Estimates for ideal, clean interfaces

## ScB2(11-20)/bcc W(111) junction
surrogate r²SCAN+rVV10 results
work of separation (WoS): 4.27 J m-2

## NbRu(110)/ZrN(100) junction
surrogate r²SCAN+rVV10 results
work of separation (WoS): 3.4 J m-2

## Nb3Te(111)/AuZn(111) junction
surrogate r²SCAN+rVV10 results
work of separation (WoS): 3.61 J m-2

## FeNi3(110)/Li2Se(110) junction
surrogate r²SCAN+rVV10 results
remark: this method failed a lab check: work of separation
work of separation (WoS): 1.36 J m-2

## TaB2(10-11)/SrSe(100) junction
surrogate r²SCAN+rVV10 results
remark: this method failed a lab check: work of separation
work of separation (WoS): 1.1 J m-2

## P6/mmm YGa2(10-11) on P-3m1 SrZn2P2(0001)
surrogate r²SCAN+rVV10 results
remark: this method failed a lab check: work of separation
work of separation (WoS): 1.33 J m-2

## NiAl(110) in contact with Ti-terminated Ti3AlC2(0001)
surrogate r²SCAN+rVV10 results
remark: this method has passed no lab check, and failed one on pairs that react
interfacial cleavage energy: 4.08 J m-2

## TaB(010)/MgGeN2(100) junction
surrogate r²SCAN+rVV10 results
remark: this method failed a lab check: work of separation
work of separation (WoS): 3.46 J m-2

## ZrGe(110)/CoSn(10-10) junction
surrogate r²SCAN+rVV10 results
work of separation (WoS): 2.75 J m-2

## MnPt(001)/LaSn3(110) junction
surrogate r²SCAN+rVV10 results
work of separation (WoS): 2.59 J m-2

## Ti8Se3(001)/Pt(110) junction
surrogate r²SCAN+rVV10 results
work of separation (WoS): 4.91 J m-2

## BaZnO2(01-12)/cubic GeTe(100) junction
surrogate r²SCAN+rVV10 results
work of separation (WoS): 1.18 J m-2

## Pd(110)/Pt3Si(11-1) junction
surrogate r²SCAN+rVV10 results
work of separation (WoS): 3.49 J m-2

## TiS3(001)/PbF2(110) junction
surrogate r²SCAN+rVV10 results
work of separation (WoS): 0.29 J m-2

## AuSn4(010)/HgCdTe2(001) [zincblende (100)] junction
surrogate r²SCAN+rVV10 results
remark: this method failed a lab check: work of separation
work of separation (WoS): 0.41 J m-2

## rhombohedral GeTe(11-20)/K3Sb(10-10) junction
surrogate r²SCAN+rVV10 results
work of separation (WoS): 0.56 J m-2

## YB12(100)/CaCN2(01-12) junction
surrogate r²SCAN+rVV10 results
remark: this method failed a lab check: work of separation
work of separation (WoS): 1 J m-2

## CoSn2(101)/CsN3(100) junction
surrogate r²SCAN+rVV10 results
remark: this method failed a lab check: work of separation
work of separation (WoS): 0.32 J m-2

## CoSi(110)/Lu(10-11) junction
surrogate r²SCAN+rVV10 results
work of separation (WoS): 3.85 J m-2

## SrCaGe(001)/YTaO4(001) junction
surrogate r²SCAN+rVV10 results
work of separation (WoS): 0.96 J m-2

## Co2MnGa(111)/NbRu(101) junction
surrogate r²SCAN+rVV10 results
work of separation (WoS): 4.71 J m-2

## TiSi2(021) (Cmcm)/TaSi2(10-11) junction
surrogate r²SCAN+rVV10 results
work of separation (WoS): 3.03 J m-2

## Fm-3m NaBr(100) on Fd-3m ZnAl2O4(100)
surrogate r²SCAN+rVV10 results
work of separation (WoS): 0.87 J m-2

## P-3m1 PtS2(0001) on 6H SiC(0001)B
surrogate r²SCAN+rVV10 results
work of separation (WoS): 0.86 J m-2